Estimates, from a fitted model

For each compound: ML-estimated elastic stiffness constant C33 [GPa]; ML-estimated volume modulus [gigapascals]; ML-estimated Debye temperature θ_D [K]
MgSb: 75 42.1 250
Ru0.4Fe0.6: 348 223 480
Mn0.1Fe1.9O3: 291 205 570
Ba5La8Ni4O21: 197 108 330
Ce3C4: 182 95 320
BrCuF: 27.3 22.7 190
Eu5GeB2: 71 36.9 190
Pr2Hf2Ga3P3O19: 234 128 460
Mn5P3O12F: 185 112 500
Tl3SbTe3: 30.1 18.1 100
CoCS3: 74 43.3 320
O2SeY2 (P-3m1): 201 114 420
LiTe2: 52 26.6 190
Fe0.94Mg0.06CO3: 134 119 520
NaFeC2O6: 76 68 490
HoFe2B2N: 339 199 510